{"compound": "YRuBrF4", "space_group": "P21/m", "system": "(1 0 3)-oriented surface", "method": "ML-r2SCAN", "surface formation energy [J/m^2]": 0.39}
{"compound": "non-crystalline Sn4Si19As19Te58 (at.%)", "method": "ML-r²SCAN+rVV10", "remark": "a learned potential made the glass", "E_form [eV/atom]": 0.04}
{"compound": "GdSc3Sb3NO16", "space_group": "P1", "system": "(10-1) surface", "method": "ML-r²SCAN+rVV10", "surface formation energy [J/m^2]": 1.24}
{"compound": "GaN(0001)–PdPb2 interface", "method": "ML-r²SCAN with HSE06 band edges", "remark": "this method failed a lab check", "electron injection barrier [eV]": 0.75}